Compound	Symmetry	System	Functional	Remark	Result
Al2Rb6I2O13	P4/nmm	-	ML-r²SCANh	without LO-TO splitting	highest phonon wavenumber at q = 0 (without LO–TO splitting) 887 cm-1
AlMn3LaN4	P-4	(103) surface	ML-DFT (r2SCAN)	-	E_vac − E_VBM 3.21 eV
InFeCl6	R-3	-	ML-r²SCAN+U	without LO-TO splitting	highest phonon wavenumber at q = 0 (without LO–TO splitting) 318 cm-1
Cd3PCl3	P-3m1	-	ML-r²SCAN+rVV10	-	estimated band gap 2.33 eV
CdYSbO	P4/nmm	(102) surface, from the bulk band edges	ML-hybrid DFT (HSE06)	-	E_vac − E_VBM 4.09 eV
Sn (100)–BeAl2O4 (100) (olivine type) interface	-	-	ML-r²SCAN+rVV10	this method failed a lab check	W_sep 0.93 J m⁻²
yttrium pyrogermanate (Y2Ge2O7)	R-3m	(0001) surface, from the bulk band edges	ML-hybrid DFT (HSE06)	-	E_vac − E_VBM 7.75 eV
a-As26Ge24Se18Si10Te22	-	-	ML-r²SCAN+D3	a learned potential made the glass	energy of formation per atom 0.00 eV atom⁻¹
YN0.27O1.09–4H-SiC interface	-	-	ML-r²SCAN with hybrid band edges	a learned potential made the glass; this method failed a lab check	CBO (insulator relative to the semiconductor) -0.28 eV
ScB12 on BeTe(001)	-	-	ML-DFT (r2SCAN)	-	interface energy per unit area 1.51 J m⁻²
β-Ga2O3 (001)/TiGe2 interface	-	-	ML-r²SCAN with HSE06 band edges	this method failed a lab check	φ_Bn 0.04 eV
GdScO3 (001) covered by CsF (100)	-	-	ML-r²SCAN+rVV10	this method failed a lab check	W_sep 0.71 J m⁻²